NbZrFe4 (F-43m) by ML-r2SCAN → imaginary relative permittivity (2nk) at 633 nm 32.5
Ca<sub>2</sub>Mg<sub>17</sub> (R-3m) by ML-r2SCAN → imaginary relative permittivity (2nk) at 633 nm 14.6
Pr2N (R-3m) by ML-r2SCAN+rVV10 → imaginary relative permittivity (2nk) at 633 nm 9.2
Zr<sub>2</sub>Rh<sub>12</sub>Si<sub>7</sub> (P-6) by ML-r2SCAN → imaginary relative permittivity (2nk) at 633 nm 24.7
LaPd<sub>6</sub>Al<sub>12</sub> (R-3m) by ML-r2SCAN → imaginary relative permittivity (2nk) at 633 nm 28.7
Mn5P10Pd3Pt6 (Cmmm) by ML-r2SCAN → imaginary relative permittivity (2nk) at 633 nm 19.9
Fe<sub>2</sub>Zn (I4/mmm) by ML-r2SCAN → imaginary relative permittivity (2nk) at 633 nm 16.5
La<sub>11</sub>Si<sub>2</sub>Te<sub>3</sub>S<sub>4</sub> (P2/m) by ML-r2SCAN+rVV10 → imaginary relative permittivity (2nk) at 633 nm 6.6